Rough figures, taken from calculations and perturbed at random.

Approximate r²SCAN+rVV10 with HSE06 band edges predicts the electron barrier from CdBr2 into Mg(OH)2 for a bilayer with Mg(OH)2 on top of CdBr2 to be 2.88 eV.
Approximate r²SCAN+rVV10 with HSE06 band edges | WSeS on PtSe2 | electron barrier from PtSe2 into WSeS | about 0.28 eV
The electron barrier from PtSe2 into GeBi2Te4 that approximate r²SCAN+rVV10 with HSE06 band edges assigns to GeBi2Te4 on PtSe2 is -1.02 eV.
Method: approximate r²SCAN+rVV10 with HSE06 band edges; property: electron barrier from GaS into HfS3; structure: a bilayer with HfS3 on top of GaS; value: about -0.40 eV.
